Estimates, from a fitted model

For each compound: ML-estimated bandgap [electron-volts]; ML-estimated volume per atom [Å³ per atom]; ML-estimated hardness [gigapascals]; ML-estimated θ_D [K]
Li4.37Ga0.801In0.089Sn0.24Se4, 2.69 21 1.95 266
Rb3GeAsSe7, 1.76 31 1.16 151
CsCaVO4, 3.72 17.6 3.60 314
BaSn7B6O24, 4.16 11.5 9.1 480
CdYSbTe, 0.90 30 2.25 193
CuTe2S4, 1.30 25 1.52 185
Li2Ge2S5, 3.28 21 2.38 295
Li2MgSnS4, 3.22 22 2.14 316
K2Li3DyO4, 5.20 13.6 3.07 431
cubic K8Zn16.5Cu1.5Sb28 (space group Pm-3n, No. 223), 0.57 28 2.20 207
MnGe0.9C0.1N2, 2.71 12.2 9.3 519
CaTm2ZnO6, 4.59 12.4 8.2 422
Ba2Si4O9F2, 7.44 14.0 5.8 434
BeCu6Te3S10, 1.29 19.7 3.08 288
Si0.75Sn0.25Cl2, 4.04 28 1.08 162
monoclinic Rb0.06K1.94W3O10 (space group C2/c, No. 15), 3.46 14.6 4.14 281
Li2CuSbS3, 1.71 19.5 1.72 270
BaSr0.46Ca0.54Tl4O8, 2.05 15.0 4.00 267
CrFe2TaO6, 1.84 10.6 10.1 481
Bi4InSbS9 (space group Aea2), 1.28 25 1.21 195
O0.2Si0.8, 1.11 17.9 8.0 506
Rb2PbCl4, 3.74 34 0.356 149
triclinic NaV3Ga3O12 (space group P1, No. 1), 2.93 12.9 6.8 442
AlBaInSe4, 3.03 30 2.06 200
K2TiC0.6Si5.4O15, 4.31 13.4 7.3 565
YLiEuSe3, 2.01 25 2.09 242
Na3.44Ba6Sn3.56Te16, 0.92 36 1.36 140
TlBi3P2Se10, 1.04 27 1.09 157
Sr10Ge16B6O51, 5.27 12.7 7.3 456
Sn0.4Ca0.6S, 1.91 24 2.09 304
Sr2Ca2P2O, 1.80 24 4.17 362
Cd0.88Be0.12Te, 1.77 32 0.99 166